ML-r²SCAN+rVV10 gives ML BiOI in contact with Cd(0001) an unrelaxed separation energy per unit area of 0.34 J/m2.

ML-r²SCAN+rVV10 gives C3H3IO2(100) surface (Cmce) an ionisation energy of 5.90 eV.